Approximate values: calculated results with some random noise added.

We consider ruthenium(10-10)/ML zirconium trisulfide (remark: the sheet didn't stay whole), for which the approximate r2SCAN+rVV10 unrelaxed work of adhesion is about 4.58 J/m².
In the approximate HSE06 description of Ge on Ga's site next to Mg on Ga's site in beta-Ga2O3 (C2/m), the (+/0) CTL above the VBM is about 0.84 eV.
Q: What is the approximate r2SCAN (2-/4-) CTL above the VBM for the (Ga_Hf + La_Zr) complex in Hf1 O4 Zr1 (Pc, #7, long-range-ordered alloy) (remark: some electrons of Ga_Hf–La_Zr(-4) may be the host's own; the host may rearrange around Ga_Hf–La_Zr(-4))? A: about 4.6 eV.
Approximate r2SCAN+rVV10 with HSE06 band edges VBO (YOF − AlP) for R-3m YOF(0001) on F-43m AlP(111)A: about -3.61 eV.
Density functional theory with approximate r2SCAN puts the lowest obtained energy ΔE_min at 4.16 Å defect spacing and charge +2, measured from the closest-pair configuration for the (F_O + Si_Sc) complex in bixbyite Sc2O3 at 0.6 eV.
For the binding energy of the complex (Be_B[-] + V_N[-] ⇌ (Be_B-V_N)[2-], energy released on pairing) for Be on B's site next to a vacancy of N in h-BN (P63/mmc), the approximate r2SCAN value is about 0.22 eV.
For Cu alloyed with Si (T = 800 K), the free energy change per solute atom on segregation from the bulk to grain boundaries at the approximate r2SCAN level of theory is about -0.5 eV.
Applied to the (Sr_Hf + Ti_Hf) complex in Hf1 O4 Zr1 (Pc, #7, long-range-ordered alloy) (remark: the host may rearrange around Sr_Hf–Ti_Hf(0)), approximate HSE06 gives the binding energy of the complex (neutral defects, energy released on pairing) as about 0.8 eV.
For a system consisting of the (La_Hf + Sr_Hf) complex in monoclinic HfO2 (P21/c, #14) (remark: the host may rearrange around La_Hf–Sr_Hf(-1); the host may rearrange around Sr_Hf(0)), the approximate HSE06 binding energy of the complex (La_Hf[-] + Sr_Hf[0] ⇌ (La_Hf-Sr_Hf)[-], energy released on pairing) is 0.80 eV.
For the n-SBH for europium deposited on beryllium telluride (110) (remark: this method failed a lab check: a barrier's change between two contacts on one III–V crystal; this method failed a lab check: a barrier's change between two nitrides or other such compounds on Si or Ge), the approximate r2SCAN with HSE06 band edges value is about 1.49 eV.
The entry for P-3m1 Cs2PtC2(10-10) on F-43m GaAs(110) records the approximate r2SCAN+rVV10 work of separation as 0.34 J/m².
The CBO (ZnSe − In0.1875Al0.3125Ga0.5As) that approximate HSE06+SOC assigns to the junction between In0.1875Al0.3125Ga0.5As and zinc selenide, strained to Ge (110) (remark: this method failed a lab check: barrier for electrons) is about -0.1 eV.
For the CBO (Y3Al5O12 − InAs) of cubic YAG(110)/cubic indium arsenide (110), approximate r2SCAN+rVV10 with HSE06 band edges yields 3.07 eV.
For the change in electron Schottky barrier height of C_i in the a-Ti0.50Si0.50 layer of a contact to Si (site 3, coordination 3 Ti + 3 Si, sample 17), approximate r2SCAN (VASP, relaxed) yields -0.1 eV.
In the case of the 2D heterostructure molybdenum trioxide/bismuth telluride (remark: unreliable, as it has next to no gap), the CBO (MoO3 − Bi2Te3) from approximate r2SCAN+rVV10 with HSE06 band edges is about -0.40 eV.
For Al_Ga at the InAs/GaSb(001) interface (sheet concentration of 1.33×10¹⁴ atoms/cm²), the change in the band discontinuities ΔEv and ΔEc (InAs minus GaSb) expected from approximate HSE06 is 0.0 eV.
Estimated E_seg per defect for the S-doped Cu Σ17(410) grain boundary (interstitial site 1) (approximate r2SCAN): about -0.9 eV.
The short answer is that the approximate PBE0 binding energy of the complex (S_O[0] + Cu_i[2+] ⇌ (S_O-Cu_i)[2+], energy released on pairing) for the (S_O + Cu_i) complex in monoclinic HfO2 (remark: a level of S_O–Cu_i may be missing) is 0.85 eV.
